1. Cr3MgPt12 [P4/mmm]: ML-r²SCAN R(450 nm) 62 %
2. trigonal NbPtFeO<sub>6</sub> [P-31c, #163]: ML-r²SCAN+U elastic constant C<sub>33</sub> 233 GPa